Predictions of a model fitted to DFT for known or invented materials.

Within an ML model of a learned potential, non-crystalline Ga0.64La0.36O1.09N0.27 is found to have a mass per unit volume of 5.16 g/cc.